Surrogate-model predictions

ML-estimated r²SCAN gives Ru diffusing interstitially in monoclinic hafnium(IV) oxide (charge state +3) a migration barrier of 3.47 eV.
ML-HSE06 predicts that the Ge_Si–Sb_C complex in 4H-carborundum (remark: shallow levels aren't counted) has a transition level above valence band (+2/+1) of 0 eV.
ML-predicted HSE06 predicts that the C_i–H_i complex in quartz (silicon(IV) oxide) in P3_221 (remark: shallow levels aren't counted) has a transition level above valence band (+3/+1) of 1.09 eV.